Surrogate-model predictions

* CuAu-I ordered InGaAs2 (P-4m2), nearest-neighbor pair of substitutional magnesium on the indium sublattice and bromine in place of one arsenic atom, an ordered alloy: ML-HSE06 binding energy of the complex formed via Br_As(+2) + Mg_In(-1) → Br_As–Mg_In(+1) 0.81 eV
* α-GaN, one Y atom in place of a host Ga atom in the first coordination shell of one Be atom in an interstitial position: estimated HSE06 binding energy of the pair in charge state +2 0.37 eV
* w-AlN, nearest-neighbor pair of Hf replacing an Al atom and As in place of one N atom: ML-predicted HSE06 pair binding energy for a Fermi level at mid-gap 0.06 eV
* hafnon, HfSiO4, Na_Hf-P_Hf pair: ML-predicted HSE06 energy released by the reaction Na_Hf(-1) + P_Hf(+1) → Na_Hf–P_Hf(0) 1.15 eV
* h-BN (P63/mmc), single Ta atom replacing B in the first coordination shell of Y at a site normally held by B: estimated HSE06 defect-pair binding energy for Ta_B(-1) + Y_B(0) → Ta_B–Y_B(-1) 1.24 eV
* 2H-WSe2 (P63/mmc), In_W-Re_W pair: surrogate HSE06 binding energy (Fermi level at the conduction band's bottom) 0.43 eV
* sapphire (Al2O3), Ge on Al's site next to S on O's site: estimated HSE06 binding energy (positive if they attract) (Ge_Al(+1) + S_O(+4) → Ge_Al–S_O(+5)) -1.44 eV
* 4H-SiC (P63mc), F substituting for C paired with one O atom in place of a host C atom at nearest-neighbour distance: surrogate HSE06 binding energy (positive if they attract) (F_C(-1) + O_C(0) → F_C–O_C(-1)) 1.72 eV
* monoclinic Ga2O3, complex of a Cl_O substitution and a Co atom at an interstitial site: estimated HSE06 complex binding energy, Cl_O(+1) + Co_i(+1) → Cl_O–Co_i(+2) -0.52 eV
* zinc-blende ZnTe, Ag_Zn-In_Zn pair: surrogate HSE06 binding energy of the neutral pair 2.33 eV
* diamond cubic Si, nearest-neighbor pair of a Fe interstitial and a Cu_i interstitial: ML-predicted HSE06 neutral complex dissociation energy 0.42 eV
* bixbyite In₂O₃, defect pair of a Ga-for-In substitution and vanadium in an interstitial position: estimated HSE binding energy (positive if they attract) (Ga_In(0) + vanadium_i(+3) → Ga_In–vanadium_i(+3)) 0.55 eV
* diamond, Si on the C sublattice and substitutional Sb on the C site on neighbouring sites: surrogate HSE06 binding energy when E_F lies at the conduction band's bottom -2.01 eV
* monoclinic HfO2, Ag on the Hf sublattice and an interstitial Mn atom side by side: estimated HSE06 binding energy (positive if they attract) (Ag_Hf(-2) + Mn_i(+2) → Ag_Hf–Mn_i(0)) 3.14 eV
* rutile TiO2, Al_Ti-Sc_Ti pair: ML-estimated HSE06 neutral binding energy 0.55 eV
* wurtzite BeO, Cu_i defect adjacent to a single Be atom replacing O: surrogate HSE06 pair binding energy for a Fermi level at mid-gap 2.84 eV
* wurtzite ZnO, Sr on the Zn site next to a Co_i interstitial: ML-HSE06 binding energy (positive if they attract) (Sr_Zn(0) + Co_i(+1) → Sr_Zn–Co_i(+1)) 0.02 eV
* monoclinic ZrO2, Zr at an interstitial site next to an interstitial F atom: surrogate HSE06 binding energy in the neutral charge state 3.84 eV
* bulk 2H-MoS2, Cl on the S site paired with Si at a Mo site: ML-predicted HSE06 E_B (neutral) 1.45 eV
* HfZrO4 (Pc), Mn_Zr substitutional defect next to one F atom in place of a host O atom, an ordered alloy: estimated HSE06 binding energy at E_F = the host's own trapped hole's level -0.39 eV
* α-quartz SiO2 (P3221), Li on Si's site next to interstitial K: surrogate HSE06 charge-conserving binding energy for Li_Si(-1) + K_i(+1) → Li_Si–K_i(0) 2.78 eV
* rutile GeO2, complex of interstitial Cr and F at a site normally held by O at nearest-neighbour separation: ML-estimated HSE06 binding energy (attraction positive) for F_O(+1) + Cr_i(0) → F_O–Cr_i(+1) 0.41 eV
* InGaZnO4 (P2/m), Mg on Zn's site next to Mn on In's site, an ordered alloy: surrogate HSE06 binding energy of the 0 complex 0.02 eV
* α-SnO, K replacing a Sn atom next to Te replacing an O atom: ML-predicted HSE06 neutral-state association energy 0.55 eV